Machine-learning estimates, not calculations

## CuAl$_{2}$(101)/Cu(100) interface
surrogate r2SCAN+rVV10 results
work of separation: 2.99 J/m²

## Sc(0001) on top of Co2Si-type Ni$_{2}$Si(210)
surrogate r2SCAN+rVV10 results
remark: this method has passed no lab check, and failed one on pairs that react
work of separation: 3.74 J/m²

## Fd-3m LiZn(111) on Fm-3m Cu(100)
surrogate r2SCAN+rVV10 results
work of separation: 2.25 J/m²

## Al(111) on PbF2(110) (fluorite structure)
surrogate r2SCAN+rVV10 results
remark: this method failed a lab check: a work of adhesion's change between two substrates
work of separation: 0.76 J/m²

## RbLaO$_{2}$(0001)/Si(111) interface
surrogate r2SCAN+rVV10 results
work of separation: 0.42 J/m²

## ZrSi$_{2}$(021)/InPO$_{4}$(001) interface
surrogate r2SCAN+rVV10 results
remark: this method failed a lab check: work of separation
work of separation: 1.7 J/m²

## Zr$_{5}$Ge$_{3}$(10-10)/Mg$_{2}$Sn(110) interface
surrogate r2SCAN+rVV10 results
remark: this method failed a lab check: work of separation
work of separation: 2.28 J/m²

## InGaO$_{3}$(0001)/rhombohedral BaTiO$_{3}$(11-20) interface
surrogate r2SCAN+rVV10 results
work of separation: 1.44 J/m²

## Cr$_{2}$AlC(10-10)/NaMgAs(101) interface
surrogate r2SCAN+rVV10 results
remark: this method failed a lab check: work of separation
work of separation: 1.04 J/m²

## RuO$_{2}$(100)/V$_{3}$B$_{4}$(110) interface
surrogate r2SCAN+rVV10 results
work of separation: 3.6 J/m²

## ZrSi(010)/NbPd$_{3}$(001) interface
surrogate r2SCAN+rVV10 results
work of separation: 4.93 J/m²

## Fd-3m TiW(111) [bcc (111)] on I4/mmm In(110)
surrogate r2SCAN+rVV10 results
work of separation: 2.89 J/m²

## Re(0001) on TiSi2(001) (C54 structure)
surrogate r2SCAN+rVV10 results
remark: this method has passed no lab check, and failed one on pairs that react
work of separation: 4.31 J/m²

## Zn(0001)/Li$_{2}$Te(110) interface
surrogate r2SCAN+rVV10 results
remark: this method failed a lab check: work of separation
work of separation: 0.49 J/m²

## Cmcm ScSi(010) on P4/mmm K2PtCl4(111)
surrogate r2SCAN+rVV10 results
remark: this method failed a lab check: work of separation
work of separation: 1.89 J/m²

## ZrMo$_{2}$(110)/Li(110) interface
surrogate r2SCAN+rVV10 results
work of separation: 2.08 J/m²